Wherever a method is named below, the value is a machine-learned estimate of what it would give, not a calculation or measurement. Some random noise has been added.

The interfacial work of separation (both surfaces relaxed, impurity retained by the one that binds it more strongly) for the Pt (001)-on-Si2N2O (110) interface carrying 5.0 fluorine atoms per square nanometre (remark: not checked against measurements), according to ML-predicted DFT-r2SCAN, is about 1.03 J m⁻².
We report the ML-predicted DFT-r2SCAN interfacial work of separation (both surfaces relaxed, impurity retained by the one that binds it more strongly) for W (110) on LaAlO3 (10-14) with 7.4 atoms/nm² of sulfur where the two meet (remark: not checked against measurements) as about 0.1 J m⁻².
The work of separation (relaxed, with the impurity staying on whichever surface gives the lower energy) obtained with ML-predicted DFT-r2SCAN for Pd (001) bonded to BaO-terminated BaTiO3 (001) with 3.8 atoms/nm² of sulfur in between (remark: not checked against measurements) is 0.5 J m⁻².
The predicted relaxed separation energy per unit area for a layer of Ni (111) on a substrate of corundum-structured Ga2O3 (0001) with 4.7e14 atoms/cm² of phosphorus sandwiched between them (remark: this method failed a lab check: a work of adhesion's change between two substrates), using ML-predicted r2SCAN+rVV10, is about 1.1 J m⁻².
[ML-predicted r2SCAN+rVV10] The interfacial work of separation for a layer of Be (0001) on a substrate of B-terminated NbB2 (0001) with 0.38 ML of magnesium sandwiched between them (remark: this method has passed no lab check, and failed one on pairs that react) is about 2.6 J m⁻².
Entry for an interface holding 6.7e14 chromium atoms per square centimetre between Cu (111) and La2SiO5 (100) (remark: not checked against measurements): ML-predicted DFT-r2SCAN work of separation (relaxed separated slabs minus the joined interface, per unit area, with the impurity on its preferred side) = 1.19 J m⁻².
System: the Cr (110)/Y2SiO5 (001) boundary decorated with 4.8 atoms/nm² of chromium (remark: not checked against measurements); functional: ML-predicted DFT-r2SCAN; relaxed work of separation (cost per unit area of detaching the film, with the impurity on the more favourable face): 1.5 J m⁻².
